Surrogate-model predictions for known or invented materials (not calculations).

non-crystalline Ga23Al10.5Si5.4O61.1; ML-r2SCAN with HSE06's shift (remark: a learned potential made the glass; this method failed a lab check); index of refraction at 633 nm 1.760
non-crystalline Ti27.78Ta3.92Hf0.98O67.32; ML-r2SCAN with HSE06's shift (remark: a learned potential made the glass; this method failed a lab check); index of refraction at 633 nm 2.393
non-crystalline La33.1Ga2.7Si1.9W1.2O61.1; ML-r2SCAN with HSE06's shift (remark: a learned potential made the glass; this method failed a lab check); index of refraction at 633 nm 2.053
amorphous B49Sr32Hf19 oxide; ML-r2SCAN with HSE06's shift (remark: a learned potential made the glass; this method failed a lab check); index of refraction at 633 nm 1.718
non-crystalline Bi19.1Sc11Zr10.6O45.7N13.7; ML-r2SCAN with HSE06's shift (remark: a learned potential made the glass; this method failed a lab check); index of refraction at 633 nm 2.456
amorphous Ni85Sc15 oxide; ML-r2SCAN with HSE06's shift (remark: a learned potential made the glass; this method failed a lab check); index of refraction at 633 nm 2.039
non-crystalline Mg17.8Sn15.4Y7.3O59.5; ML-r2SCAN with HSE06's shift (remark: a learned potential made the glass; this method failed a lab check); index of refraction at 633 nm 1.924
non-crystalline Al31.7Ca4.4Ti4O59.9; ML-r2SCAN with HSE06's shift (remark: a learned potential made the glass; this method failed a lab check); index of refraction at 633 nm 1.754
amorphous La49Nb37Ti14 oxide; ML-r2SCAN with HSE06's shift (remark: a learned potential made the glass; this method failed a lab check); index of refraction at 633 nm 2.119
amorphous Pd44Hf36Ti11Y9 oxide; ML-r2SCAN with HSE06's shift (remark: a learned potential made the glass; this method failed a lab check); index of refraction at 633 nm 2.174
non-crystalline Bi21.9Al8.8Si7.7O61.5; ML-r2SCAN with HSE06's shift (remark: a learned potential made the glass; this method failed a lab check); index of refraction at 633 nm 2.091
non-crystalline Nb26Sr2.7Si1.2O70.1; ML-r2SCAN with HSE06's shift (remark: a learned potential made the glass; this method failed a lab check); index of refraction at 633 nm 2.082
amorphous Ga50Sb33W17 oxide; ML-r2SCAN with HSE06's shift (remark: a learned potential made the glass; this method failed a lab check); index of refraction at 633 nm 1.940
non-crystalline In17.5Zn16.3W6O60.3; ML-r2SCAN with HSE06's shift (remark: a learned potential made the glass; this method failed a lab check); index of refraction at 633 nm 2.094
non-crystalline Si23.7Al9.3Ca2.9O64.2; ML-r2SCAN with HSE06's shift (remark: a learned potential made the glass; this method failed a lab check); index of refraction at 633 nm 1.521
amorphous Al34Ba28Hf23La15 oxide; ML-r2SCAN with HSE06's shift (remark: a learned potential made the glass; this method failed a lab check); index of refraction at 633 nm 1.854
non-crystalline Nb20.9Bi10.8O68.4; ML-r2SCAN with HSE06's shift (remark: a learned potential made the glass; this method failed a lab check); index of refraction at 633 nm 2.258
non-crystalline Hf26.2Nb4.9Al1.6O67.2; ML-r2SCAN with HSE06's shift (remark: a learned potential made the glass; this method failed a lab check); index of refraction at 633 nm 2.112
amorphous Si72Ti11Ni10Zr7 oxide; ML-r2SCAN with HSE06's shift (remark: a learned potential made the glass; this method failed a lab check); index of refraction at 633 nm 1.612
amorphous Ti57Ta31Nb12 oxide; ML-r2SCAN with HSE06's shift (remark: a learned potential made the glass; this method failed a lab check); index of refraction at 633 nm 2.290
non-crystalline Y25.6Te12O62.4; ML-r2SCAN with HSE06's shift (remark: a learned potential made the glass; this method failed a lab check); index of refraction at 633 nm 2.038
amorphous Sb55In37Si5Hf3 oxide; ML-r2SCAN with HSE06's shift (remark: a learned potential made the glass; this method failed a lab check); index of refraction at 633 nm 2.040
amorphous Sr78Si22 oxynitride with 47% N; ML-r2SCAN with HSE06's shift (remark: a learned potential made the glass; this method failed a lab check); index of refraction at 633 nm 2.066
non-crystalline Pb11.2Hf11.5Nb7.7Ba8.1O61.5; ML-r2SCAN with HSE06's shift (remark: a learned potential made the glass; this method failed a lab check); index of refraction at 633 nm 2.102
non-crystalline Al19.3Si14.8Y3O63; ML-r2SCAN with HSE06's shift (remark: a learned potential made the glass; this method failed a lab check); index of refraction at 633 nm 1.614
amorphous S68Nb32 oxynitride with 50% N; ML-r2SCAN with HSE06's shift (remark: a learned potential made the glass; this method failed a lab check); index of refraction at 633 nm 2.174
non-crystalline Al20.2Hf12.4Pb6.2O61.2; ML-r2SCAN with HSE06's shift (remark: a learned potential made the glass; this method failed a lab check); index of refraction at 633 nm 1.959
amorphous Sb62Zn38 oxide; ML-r2SCAN with HSE06's shift (remark: a learned potential made the glass; this method failed a lab check); index of refraction at 633 nm 2.051
non-crystalline Si19.5Y9.4Zr5.9O65.1; ML-r2SCAN with HSE06's shift (remark: a learned potential made the glass; this method failed a lab check); index of refraction at 633 nm 1.744
non-crystalline Si21.7Al10.2Ge3.2O65; ML-r2SCAN with HSE06's shift (remark: a learned potential made the glass; this method failed a lab check); index of refraction at 633 nm 1.518
non-crystalline Zr21.8Hf10.1Al3.5Si3.5O30.5N30.5; ML-r2SCAN with HSE06's shift (remark: a learned potential made the glass; this method failed a lab check); index of refraction at 633 nm 2.461
amorphous Ta92Zn8 oxynitride with 18% N; ML-r2SCAN with HSE06's shift (remark: a learned potential made the glass; this method failed a lab check); index of refraction at 633 nm 2.270